Estimates, from a fitted model

For each compound: ML-estimated shear modulus [GPa]; ML-estimated Young modulus [GPa]; ML-estimated thermal conductivity [W/(m K)]; ML-estimated bulk modulus [GPa]
Zr9Co: 29.1, 79, 7.5, 91
Bi0.8Sn0.2Pd0.15: 15.4, 45, 10.9, 52
As4GdV: 60, 140, 3.09, 96
GdRh3C0.9B0.1 (Pm-3m): 71, 180, 6.1, 191
CuP (P212121): 46.3, 120, 13.6, 99
Ni2O3Ge: 64, 160, 16.8, 139
K6Cr10Ni2O29: 21.3, 53, 2.30, 38.1
HNi0.9603Cu0.0097: 74, 190, 49.0, 183
ScVCo2As2: 76, 200, 5.7, 144
Cu6Gd2Sn4O17: 72, 190, 2.69, 161
AgCdGaTe3: 15.6, 43, 0.82, 40.7
ordered Cs0.5Rb0.5I0.5Br0.5: 6.6, 17, 0.73, 12.8
Ti2Ge: 84, 220, 19.0, 134
Mn0.98V0.02: 74, 190, 5.9, 131
K0.2Rb0.8Se: 7.8, 20, 0.59, 16.2
BaCd3: 18.6, 48, 16.5, 33.1
Sm2BaGa2O7: 74, 180, 2.61, 142
Rb6Zn5Ge3Mo3O20: 26.1, 68, 1.72, 56
ordered S0.5Se1.5Nb: 26.7, 68, 4.73, 48.3
Mn2AlN2: 93, 230, 13.7, 155
TaMo (Im-3m): 86, 230, 118, 230
O0.95Bi0.05: 8.0, 20, 1.82, 11.3
Y2InNi2: 36.9, 100, 20.6, 79
Sr3Mn2NiF16: 28.1, 71, 1.38, 60
LiCr6Ge6: 73, 170, 2.71, 110
Mg2Si0.49Ge0.46Cd0.04As0.01: 45.2, 100, 3.02, 53
Fe0.98Co0.02: 80, 210, 73, 160
Y4Re2C7: 86, 220, 8.5, 156
Cu6Ge5: 45.2, 120, 37.3, 107
SrY1.3In0.7O4 (Pnma): 66, 170, 2.33, 132
Ce2BiN0.7C0.3: 34.0, 90, 1.51, 76
AlBPtO5: 102, 260, 11.4, 184